Surrogate-model predictions

estimated r2SCAN+rVV10 predicts that Au(111) with a NbGa3(001) overlayer has a work of separation (WoS) of 2.52 J m⁻². estimated r2SCAN+rVV10 gives CoSn2(110) with a ZrRu(100) overlayer a work of separation (WoS) of 3.52 J m⁻².